Properties predicted by machine learning for materials that may not exist

ML-r2SCAN+U and HSE06 predicts that Sr3TiV2O9 (P1) has a max. longitudinal piezo coefficient d of 18.0 pC/N.
ML-DFT-HSE06 gives Bi4Si3O12 (Aea2) a refractive index of 1.97.